At the ML-r²SCAN+rVV10 level, vanadium(110) on top of yttrium hexaboride (111) (calcium hexaboride type) (remark: this method failed a lab check) shows a work of separation of 3.82 J/m².
According to ML-r²SCAN+rVV10, Au(111) on B-ended AlB2(0001) (aluminium diboride structure) (remark: this method failed a lab check) has a work of separation of 2.29 J/m².
At the ML-r²SCAN+rVV10 level, TiN(001) on MgTiO3(10−14) (ilmenite structure) (remark: this method failed a lab check) shows a work of separation of 1.04 J/m².
At the ML-r²SCAN+rVV10 level, indium(101) on top of C-terminated tungsten carbide (0001) (tungsten carbide type) (remark: this method failed a lab check) shows a work of separation of 2.89 J/m².
At the ML-r²SCAN+rVV10 level, aluminum(111) on top of La-terminated lanthanum oxyorthosilicate (010) (X1 oxyorthosilicate type) (remark: this method failed a lab check) shows a work of separation of 0.92 J/m².
According to ML-r²SCAN+rVV10, osmium(0001) on top of lanthanum scandate (001) (orthorhombic perovskite type) (remark: this method failed a lab check) has a work of separation of 1.74 J/m².
At the ML-r²SCAN+rVV10 level, potassium(110) on top of nickel disilicide (110) (fluorite type) (remark: this method failed a lab check) shows a work of separation of 1.21 J/m².
According to ML-r²SCAN+rVV10, copper(001) on top of tellurium dioxide (101) (paratellurite type) (remark: this method failed a lab check) has a work of separation of 0.89 J/m².
According to ML-r²SCAN+rVV10, scandium trialuminide (111) on top of zinc oxide (101̄0) (wurtzite type) (remark: this method failed a lab check) has a work of separation of 1.80 J/m².
According to ML-r²SCAN+rVV10, CuZn(110) on top of niobium nitride (110) (rock salt type) (remark: this method failed a lab check) has a work of separation of 2.73 J/m².
According to ML-r²SCAN+rVV10, Li(110) on Ni2Si(101) (Co2Si structure) (remark: this method failed a lab check) has a work of separation of 2.46 J/m².
At the ML-r²SCAN+rVV10 level, ruthenium aluminide (110) on top of tungsten monoboride (112) (α-MoB type) (remark: this method failed a lab check) shows a work of separation of 4.40 J/m².